Machine-learning estimates, not calculations

Crystal, Method, Remark, Work of separation [J/m²]
bcc W (110) on a Ta3N5 (001) substrate, estimated r²SCAN+rVV10, this method failed a lab check: work of separation, 3.45
YbIn (111) on a ZrRu (111) substrate, estimated r²SCAN+rVV10, -, 3.36
Cmcm Hf3AlN(010) on P-4m2 InGaSb2(100) [zincblende (110)], estimated r²SCAN+rVV10, this method failed a lab check: work of separation, 2.64
Ba2Nb5O9 (001) on a V3B4 (110) substrate, estimated r²SCAN+rVV10, -, 1.91